A fitted model's guesses for known or invented materials

Within ML-r2SCAN, quasi-harmonic to first order, tetragonal U2O2IBr in P4mm, no. 99 is found to have a r2SCAN-calculated average linear thermal expansivity at T = 300 K of 15.5 10⁻⁶/K.